Surrogate-model predictions

{"formula": "P63/mmc Hf(0001) on Fm-3m K2SiF6(111)", "xc": "surrogate r2SCAN+rVV10", "remark": "this method failed a lab check: work of separation", "work of separation [J/m^2]": 0.42}
{"formula": "TiRu(111)/Zr3Al3C5(0001) interface", "xc": "surrogate r2SCAN+rVV10", "work of separation [J/m^2]": 3.37}
{"formula": "Cmce Ga(001) on P-3m1 MgBe2N2(0001)", "xc": "surrogate r2SCAN+rVV10", "remark": "this method failed a lab check: work of separation", "work of separation [J/m^2]": 0.53}
{"formula": "C2/m Pt3Si(10-1) on Fm-3m Xe(111)", "xc": "surrogate r2SCAN+rVV10", "remark": "this method failed a lab check: work of separation", "work of separation [J/m^2]": 0.28}
{"formula": "P213 RhSi(111) on R-3m RbLuO2(10-14)", "xc": "surrogate r2SCAN+rVV10", "remark": "this method failed a lab check: work of separation", "work of separation [J/m^2]": 1.07}
{"formula": "V(110)/Ni2In3(10-10) interface", "xc": "surrogate r2SCAN+rVV10", "work of separation [J/m^2]": 3.64}
{"formula": "Cu3Ge(100)/TlSbTe2(0001) interface", "xc": "surrogate r2SCAN+rVV10", "remark": "this method failed a lab check: work of separation", "work of separation [J/m^2]": 0.62}
{"formula": "P42/mnm IrO2(110) on F-43m ScNiBi(100)", "xc": "surrogate r2SCAN+rVV10", "remark": "this method failed a lab check: work of separation", "work of separation [J/m^2]": 3.11}
{"formula": "AgBr(100)/La2O2Te(102) interface", "xc": "surrogate r2SCAN+rVV10", "work of separation [J/m^2]": 0.73}
{"formula": "P-3m1 HfTe2(0001) on P6422 TaSi2(0001)", "xc": "surrogate r2SCAN+rVV10", "work of separation [J/m^2]": 0.85}
{"formula": "Cmcm FeAl6(100) on R-3m PtCoO2(01-12)", "xc": "surrogate r2SCAN+rVV10", "work of separation [J/m^2]": 2.89}
{"formula": "Cd(0001) on Ti-terminated Ti5Si3(0001) (Mn5Si3 structure)", "xc": "surrogate r2SCAN+rVV10", "remark": "this method has passed no lab check, and failed one on pairs that react", "work of separation [J/m^2]": 2.41}
{"formula": "MgNb2O6(100)/ZnFe2O4(111) interface", "xc": "surrogate r2SCAN+rVV10", "work of separation [J/m^2]": 0.91}
{"formula": "SrPd2(100)/NdScO3(100) interface", "xc": "surrogate r2SCAN+rVV10", "remark": "this method failed a lab check: work of separation", "work of separation [J/m^2]": 1.4}
{"formula": "AgGaSe2(103)/CaSO4(001) interface", "xc": "surrogate r2SCAN+rVV10", "work of separation [J/m^2]": 0.29}
{"formula": "Ir2P(111)/Al4CO4(110) interface", "xc": "surrogate r2SCAN+rVV10", "remark": "this method failed a lab check: work of separation", "work of separation [J/m^2]": 0.97}
{"formula": "Pd(111)/ThS2(100) interface", "xc": "surrogate r2SCAN+rVV10", "remark": "this method failed a lab check: work of separation", "work of separation [J/m^2]": 1.98}
{"formula": "ErMg(100)/Ir3Ge7(100) interface", "xc": "surrogate r2SCAN+rVV10", "work of separation [J/m^2]": 3.28}
{"formula": "Ge2As2Te5(0001)/tetragonal ZrO2(100) interface", "xc": "surrogate r2SCAN+rVV10", "work of separation [J/m^2]": 0.49}
{"formula": "TiAl3(101)/MgCl2(0001) interface", "xc": "surrogate r2SCAN+rVV10", "remark": "this method failed a lab check: work of separation", "work of separation [J/m^2]": 0.26}
{"formula": "CoSi2(110)/NbPd3(112) interface", "xc": "surrogate r2SCAN+rVV10", "work of separation [J/m^2]": 3.98}
{"formula": "Rh(110)/CrB4(101) interface", "xc": "surrogate r2SCAN+rVV10", "work of separation [J/m^2]": 4.15}
{"formula": "Fm-3m La(110) on C2/m BaBiO3(10-1)", "xc": "surrogate r2SCAN+rVV10", "remark": "this method failed a lab check: work of separation", "work of separation [J/m^2]": 4}
{"formula": "LaMg(100)/GaAs(100) interface", "xc": "surrogate r2SCAN+rVV10", "remark": "this method failed a lab check: work of separation", "work of separation [J/m^2]": 3.34}
{"formula": "LaNi2(100)/WC(10-11) interface", "xc": "surrogate r2SCAN+rVV10", "work of separation [J/m^2]": 3.61}
{"formula": "Co2MnSn(111)/RbAlF4(001) interface", "xc": "surrogate r2SCAN+rVV10", "remark": "this method failed a lab check: work of separation", "work of separation [J/m^2]": 0.28}
{"formula": "K(100)/Rh2P(110) interface", "xc": "surrogate r2SCAN+rVV10", "work of separation [J/m^2]": 1.31}
{"formula": "I4/mmm In(101) on I-4 Zr3Te(100)", "xc": "surrogate r2SCAN+rVV10", "work of separation [J/m^2]": 2.18}
{"formula": "Nb(111)/Ir(100) interface", "xc": "surrogate r2SCAN+rVV10", "work of separation [J/m^2]": 5.64}
{"formula": "I41/amd Mo2N(001) on R-3m RbYS2(0001)", "xc": "surrogate r2SCAN+rVV10", "remark": "this method failed a lab check: work of separation", "work of separation [J/m^2]": 0.27}
{"formula": "I4/mmm TiGa3(001) on P42/nmc ZrO2(100)", "xc": "surrogate r2SCAN+rVV10", "remark": "this method failed a lab check: work of separation", "work of separation [J/m^2]": 1.65}
{"formula": "P63mc CdSe(10-10) on R-3m RbTbSe2(10-14)", "xc": "surrogate r2SCAN+rVV10", "work of separation [J/m^2]": 0.46}